CoN2 (Pa-3), V_{Co} (q = 0) defect, Co-rich / ML-r2SCAN / change in total magnetic moment: 0.53 μB